Rough figures, taken from calculations and perturbed at random

Crystal; Symmetry; System; Functional; E_b for neutral defects (isolated defects minus complex) [eV]
InGaZnO4; P2/m; Al on Ga's site next to Sn on Ga's site, an ordered alloy; approximate DFT-HSE06; -0.43